Learned estimates of DFT results for materials that may not exist (not simulated directly):

Ag4CdP12 (Pbcn) was studied in ML-r²SCAN, where its effective hole mass equals 0.64 mₑ.
Ge₁₂H₁₉N₃Se₄ (No. 7) was studied in ML-r2SCAN+rVV10, where its effective hole mass equals 1.67 mₑ.
Within ML-r2SCAN+rVV10, NaTlS (No. 5) is found to have an effective hole mass of 0.87 mₑ.
Within ML-r2SCAN+rVV10, C₁₅H₁₇Cl₂NbO₂ (No. 33) is found to have an effective hole mass of 11.2 mₑ.
Within ML-r2SCAN+rVV10, Cs₃Bi₃ZrO₈ (No. 85) is found to have an effective hole mass of 2.26 mₑ.
Mg₂GaPN₄ (No. 7) was studied in ML-r²SCAN, where its effective hole mass equals 1.77 mₑ.
Ca2Zr3Si4O16 (P2) was studied in ML-r²SCAN, where its effective hole mass equals 6.6 mₑ.
Within ML-r²SCAN, FrNaAcTl₃F₈ (No. 87) is found to have an effective hole mass of 2.80 mₑ.
Within ML-r²SCAN, SrLa₂RhO₆ (No. 14) is found to have an effective hole mass of 6.2 mₑ.
Cs₃SrCaI₄Br₃ (No. 2) was studied in ML-r2SCAN+rVV10, where its effective hole mass equals 3.9 mₑ.
Within ML-r2SCAN+U, Lu₂Cu₃GaO₆ (No. 193) is found to have an effective hole mass of 3.5 mₑ.
Within ML-r²SCAN, Ba₃CaY₂Sb₂O₁₂ (No. 146) is found to have an effective hole mass of 3.7 mₑ.
Ce₄O₄Br₃F (No. 38) was studied in ML-r2SCAN+rVV10, where its effective hole mass equals 33 mₑ.
KPbNbO₄ (No. 62) was studied in ML-r²SCAN, where its effective hole mass equals 2.08 mₑ.
Within ML-r2SCAN+U+rVV10, nickel niobate (No. 136) is found to have an effective hole mass of 2.55 mₑ.
Within ML-r2SCAN+U+rVV10, PdH₂Br₂ (No. 12) is found to have an effective hole mass of 1.36 mₑ.